Crystal	Space group	Functional	ΔE(VB1–VB2) [eV]
Ba2TeS	I-4	ML-r2SCAN+rVV10	0.01
monoclinic InSe$_{2}$	P2$_{1}$/c, #14	ML-r2SCAN+rVV10	0.02
rhombohedral Li$_{2}$AgLaCl$_{6}$	R3, #146	ML-r²SCAN	0.00
tetragonal Sr$_{3}$SeS$_{2}$	P$\bar{4}$, #81	ML-r2SCAN+rVV10	0.00
RbKSiF6	P312	ML-r²SCAN	0.00
monoclinic Cs$_{2}$TeS$_{4}$	C2/m, #12	ML-r2SCAN+rVV10	0.32
Mg12Bi4PN3	Im-3m	ML-r2SCAN+rVV10	0.00
Ca7BiAs3S2I3F	P-1	ML-r2SCAN+rVV10	0.08